AgBaF4 in P21/c was studied in ML-r²SCAN+U, where its bulk modulus equals 51.7 GPa.

Within ML-r2SCAN, Sc4GaS5 in #166 is found to have a bulk modulus of 76 GPa.

YIr4Sn6 in #121 was studied in ML-r2SCAN, where its bulk modulus equals 138 GPa.

Within ML-r2SCAN, Cu2HgSiTe4 in I-4 is found to have a bulk modulus of 54 GPa.